Predictions of a model fitted to DFT for possibly hypothetical materials (not simulated directly).

* interface of InxGa1−xAs (x = 0.4375) with GaSb (substrate: ZnTe(001)): ML-HSE06 + spin-orbit coupling (remark: this method failed a lab check) valence band step from GaSb to In0.4375Ga0.5625As -0.45 eV
* KTaO3/NaSbO3 on CaHf0.5Sn0.5O3(001): an ML model of a dielectric-dependent hybrid + spin-orbit coupling (remark: this method failed a lab check) conduction band step from KTaO3 to NaSbO3 -1.24 eV
* TaSiN3 in Pmn21: ML-HSE06 ε_inf 6.53
* AgRh(SO4)2 in C2/m: ML-r2SCAN me* 1.97 m_0